Estimated by a model fitted to DFT

ML-predicted HSE06 predicts that interstitial hydrogen paired with a sodium interstitial in 4H-SiC has a complex binding energy for total charge 0 of 0.9 eV.
surrogate HSE06 predicts that a complex of one F atom in place of a host O atom and Br at a site normally held by O at nearest-neighbour separation in monoclinic HfO2 has a reaction energy gain for Br_O(+1) + F_O(+1) → Br_O–F_O(+2) of 0.02 eV.